Ba3 N10 Na20 Ra2 (Pnma)
functional: ML-r2SCAN
shear modulus: 17.4 GPa

Fe3 Rh2 Ta1 (C2/m)
functional: ML-r²SCAN, quasi-harmonic to first order
mean linear thermal expansion at 300 K by r2SCAN: 8.9 10⁻⁶/K

Bi2 O9 Se3 (P2_1/c), F on the O site (FO), Δμ at the growth limit of lowest defect ΔH_f
functional: ML-r²SCAN with HSE06 band edges
remark: further charges may be stable
formation energy with Fermi level in mid gap: 0.78 eV

CaMg2 contact on O-terminated diamond(110)
functional: ML-r²SCAN with HSE06 band edges
remark: this method failed a lab check
electron barrier: 3.72 eV

K2Na4Be2O5 (P42/mnm), O vacancy, in the growth that favours it most
functional: ML-r²SCAN with HSE06 band edges
remark: further charges may be stable
formation energy with Fermi level in mid gap: 1.09 eV

La1 O3 Y1 (Pnma), neutral La monovacancy (VLa), in the lanthanum-rich limit
functional: ML-r2SCAN
formation energy: 12.71 eV

In0.125Al0.5625Ga0.3125N/Mg0.25Cd0.125Zn0.625O heterojunction (substrate: ZnO(0001))
functional: ML-HSE06 + spin-orbit coupling
remark: this method failed a lab check
electron barrier from the first layer into the second: -0.61 eV

Br6 Mg2 Pb1 (C2/m)
functional: ML-HSE06
predicted band gap: 4.25 eV